Crystal, Functional, Remark, Work of separation (WoS) [J m-2]
PbZrO3(100)/Ag2MoO4(110), ML-r2SCAN+rVV10, this method failed a lab check, 0.98
monoclinic Ga2O3(100)/RhF3(01-12), ML-r2SCAN+rVV10, this method failed a lab check, 0.96
Fm-3m Ag(111) on I4/mmm Sr4As2O(001), ML-r2SCAN+rVV10, this method failed a lab check, 1.00
K3Sb(0001)/LaCuO2(01-12), ML-r2SCAN+rVV10, this method failed a lab check, 0.45